These calculated values have been blurred a little, so none is exact

monoclinic HfO2 in P21/c, Mg on Hf's site next to Sc on Hf's site
functional: approximate HSE06 hybrid DFT
binding energy (positive if they attract) (Mg_Hf(-2) + Sc_Hf(-1) → Mg_Hf–Sc_Hf(-3)): -0.27 eV

4H-SiC, S at the C position adjacent to Mg at the Si position
functional: approximate HSE06 hybrid DFT
remark: at or just beyond a band edge in HSE06
transition level above valence band (+2/+1): -0.05 eV